Estimated by a model fitted to DFT

- GaAs (F-43m), Ta migration by the interstitial mechanism, zinc-blende, charge +3: ML-predicted DFT-r2SCAN migration barrier 1.71 eV
- monoclinic ZrO2 (No. 14), lutetium-nitrogen pair (Lu_Zr–N_O): ML-predicted DFT-HSE06 (remark: shallow levels aren't counted) trap level E_t − E_v (4+/3+) 1.02 eV